Crystal & Functional & Remark & Result \\
\hline
melt-quenched amorphous Fe–Bi–Te (76 at.% Fe, 15 at.% Bi and 9 at.% Te) & ML-r2SCAN+rVV10 & a learned potential made the glass & density 8.17 g/cc \\
melt-quenched amorphous Si-Al-B-O-N (cation ratio Si:Al:B = 66:29:5, N/(N+O) = 0.14) & ML-r2SCAN+rVV10 & a learned potential made the glass & formation energy per atom -2.68 eV atom⁻¹ \\